Approximate values from a learned model (not simulated directly).

Ga₅CoZr (Pm, monoclinic) by ML-DFT-r2SCAN -> ρ(300 K) 26.1 μΩ-cm
3C-SiC (110) contacted by ZrNi by ML-DFT-r2SCAN -> areal energy density of the interface 1.58 J m-2
Cmcm VB(010) on P2/c ScTaO4(010) by ML-r2SCAN+rVV10 with HSE06 band edges (remark: this method failed a lab check) -> Φ_Bn 1.19 eV
Ga₃Ni₁₂Mo (P4/mmm, tetragonal) by ML-DFT-r2SCAN -> predicted E_gap 0.00 eV
Au₃GaO₆ (C2/m, monoclinic) by ML-r2SCAN+U and HSE06 -> ε(0) 9.1
Sb2AsPo (R-3m), (02-21) surface by ML-r2SCAN+rVV10 -> γ_surf 0.38 J m-2
YBiO3 (R3c), Ca on Y's site, in the growth that favours it most by ML-r2SCAN with HSE06 band edges (remark: further charges may be stable) -> E_form (E_F at midgap) -0.36 eV
amorphous Si47B32Zr13Al8 oxynitride with 12% N by ML-r2SCAN+rVV10 (remark: a learned potential made the glass) -> energy of formation ΔE_f -2.68 eV/atom
Ce2ZrSe5 (Pnma), Se and Zr on each other's sites, charge: 0 by ML-r2SCAN+rVV10 -> energy required to interchange two atoms on nearby lattice sites 4.94 eV
interface of GaAs with Ge₀.₅₆₂₅Si₀.₄₃₇₅ (substrate: GaAs(110)) by ML-HSE06 + SOC (remark: this method failed a lab check) -> valence band offset ΔE_v (positive if lower in Si₀.₄₃₇₅Ge₀.₅₆₂₅) -0.28 eV
Al15Si3SbIr24Pt5 (P3m1) by ML-DFT-r2SCAN -> modulus of elasticity in shear 102 GPa
RuY₂ (I4/mmm, tetragonal), (112) face by ML-r2SCAN+rVV10 -> work function φ 3.04 eV
Cu₂BaO₂ (I4₁/amd, tetragonal), (110) face by ML-r2SCAN+rVV10 -> γ_surf 0.92 J m-2
W₂TiO₈ (P2₁3, cubic) by ML-DFT-r2SCAN -> hole eff. mass 6.2 mₑ
TiPuMgS₄ (Imma, orthorhombic) by ML-DFT-r2SCAN -> compression modulus 70 GPa
sulvanite-type copper vanadium selenide, Br_Se center by ML-DFT-HSE06 (remark: further charges may be stable) -> E(0/1+) - E_VBM 0.28 eV
OsPa₇Br₂₄ (P1̄, triclinic) by ML-r2SCAN+rVV10 -> hole eff. mass 20.1 mₑ
VBN₂ (P6₃mc, hexagonal), N_B center by ML-r2SCAN with HSE06 band edges (remark: further charges may be stable) -> E(1-/0) - E_VBM 1.19 eV
Ga₄RuCo₂Y (R3̄m, rhombohedral) by ML-DFT-r2SCAN -> modulus of elasticity in shear 67 GPa
Be3MoN4 (Pmn21), temperature: 300 by ML-DFT-r2SCAN -> mean κ_lat at 300 K with no phonon–isotope scattering (r2SCAN phonon BTE) 37 W/mK
CdBa₂P₂ (Cmc2₁, orthorhombic), Ba_P–P_Ba double antisite, charge: 0 by ML-r2SCAN+rVV10 -> energy required to interchange two atoms on nearby lattice sites 4.46 eV
Sn₂Co₂BaO₇ (C2/m, monoclinic) by ML-DFT-HSE06 -> predicted E_gap 2.30 eV
YZn3Ni18Ir7Os (C2/m) by ML-DFT-r2SCAN -> plasma frequency ω_p 2.88 eV
Al14FePd7O28F17 (Pnma), (110) surface, from the bulk band edges by ML-DFT-HSE06 -> VBM depth below vacuum 8.97 eV